Formula & Functional & Remark & Effective metal work function [eV] \\
\hline
largely disordered Mo3Ca on amorphous HfSiO4 with 2 O/nm² between them & ML-DFT (r2SCAN) & a learned potential made the glass; this method failed a lab check & 3.78 \\
IrTi/a-HfSiO$_{4}$ gate stack & ML-DFT (r2SCAN) & a learned potential made the glass; this method failed a lab check & 4.17 \\
crystalline HfMo on amorphous HfO2 & ML-DFT (r2SCAN) & a learned potential made the glass; this method failed a lab check & 3.66 \\
Zr$_{3}$Mg/a-Al$_{2}$O$_{3}$ gate stack & ML-DFT (r2SCAN) & a learned potential made the glass; this method failed a lab check & 3.49 \\
ZnV/a-Al$_{2}$O$_{3}$ gate stack & ML-DFT (r2SCAN) & a learned potential made the glass; this method failed a lab check & 3.89 \\
Lu$_{3}$Hf/a-HfO$_{2}$ gate stack & ML-DFT (r2SCAN) & a learned potential made the glass; this method failed a lab check & 3.33 \\
Ag$_{3}$Sc/a-HfSiO$_{4}$ gate stack & ML-DFT (r2SCAN) & a learned potential made the glass; this method failed a lab check & 3.85 \\
Ti$_{3}$Be/a-ZrO$_{2}$ gate stack, with 2 interfacial O atoms per nm² & ML-DFT (r2SCAN) & a learned potential made the glass; this method failed a lab check & 3.66 \\
Al$_{3}$Ti/a-HfO$_{2}$ gate stack & ML-DFT (r2SCAN) & a learned potential made the glass; this method failed a lab check & 3.49 \\
Cd on amorphous HfO2 with 4.5 O/nm² between them & ML-DFT (r2SCAN) & a learned potential made the glass; this method failed a lab check & 4.83 \\
crystalline V3Zr on amorphous ZrO2 & ML-DFT (r2SCAN) & a learned potential made the glass; this method failed a lab check & 3.59 \\
Rh$_{3}$Be/a-HfO$_{2}$ gate stack & ML-DFT (r2SCAN) & a learned potential made the glass; this method failed a lab check & 4.50 \\
crystalline ZrC/a-ZrO$_{2}$ gate stack & ML-DFT (r2SCAN) & a learned potential made the glass; this method failed a lab check & 4.39 \\
crystalline WZr on amorphous ZrO2 & ML-DFT (r2SCAN) & a learned potential made the glass; this method failed a lab check & 3.65 \\
crystalline ScWN$_{2}$/a-HfO$_{2}$ gate stack & ML-DFT (r2SCAN) & a learned potential made the glass; this method failed a lab check & 3.73 \\
crystalline Zr$_{3}$WC$_{4}$/a-ZrO$_{2}$ gate stack & ML-DFT (r2SCAN) & a learned potential made the glass; this method failed a lab check & 3.96 \\
NiTl/a-SiO$_{2}$ gate stack & ML-DFT (r2SCAN) & a learned potential made the glass; this method failed a lab check & 3.77 \\
largely disordered NiZr/a-ZrO$_{2}$ gate stack & ML-DFT (r2SCAN) & a learned potential made the glass; this method failed a lab check & 3.64 \\
Au3Pd on amorphous ZrO2 & ML-DFT (r2SCAN) & a learned potential made the glass; this method failed a lab check & 4.93 \\
Ba3Ca on amorphous HfSiO4 & ML-DFT (r2SCAN) & a learned potential made the glass; this method failed a lab check & 3.62 \\
crystalline NbAg/a-HfSiO$_{4}$ gate stack, with 4.5 interfacial O atoms per nm² & ML-DFT (r2SCAN) & a learned potential made the glass; this method failed a lab check & 4.52 \\
RuPb/a-ZrO$_{2}$ gate stack & ML-DFT (r2SCAN) & a learned potential made the glass; this method failed a lab check & 4.21 \\
crystalline Mo$_{3}$WC$_{4}$/a-SiO$_{2}$ gate stack & ML-DFT (r2SCAN) & a learned potential made the glass; this method failed a lab check & 4.27 \\
largely disordered Tl/a-HfO$_{2}$ gate stack & ML-DFT (r2SCAN) & a learned potential made the glass; this method failed a lab check & 3.89 \\
Al3Hf on amorphous Al2O3 with 4.5 O/nm² between them & ML-DFT (r2SCAN) & a learned potential made the glass; this method failed a lab check & 3.61 \\
LaZr on amorphous ZrO2 & ML-DFT (r2SCAN) & a learned potential made the glass; this method failed a lab check & 3.59 \\
crystalline TiLuC$_{2}$/a-Al$_{2}$O$_{3}$ gate stack & ML-DFT (r2SCAN) & a learned potential made the glass; this method failed a lab check & 3.65 \\
Cu$_{3}$Ta/a-HfSiO$_{4}$ gate stack & ML-DFT (r2SCAN) & a learned potential made the glass; this method failed a lab check & 4.16 \\
crystalline HfMgC$_{2}$/a-ZrO$_{2}$ gate stack & ML-DFT (r2SCAN) & a learned potential made the glass; this method failed a lab check & 3.68 \\
crystalline V$_{3}$NbC$_{4}$/a-HfO$_{2}$ gate stack & ML-DFT (r2SCAN) & a learned potential made the glass; this method failed a lab check & 4.36 \\
ScBe/a-Al$_{2}$O$_{3}$ gate stack & ML-DFT (r2SCAN) & a learned potential made the glass; this method failed a lab check & 3.46 \\
Pt$_{3}$Ba/a-HfO$_{2}$ gate stack & ML-DFT (r2SCAN) & a learned potential made the glass; this method failed a lab check & 3.77 \\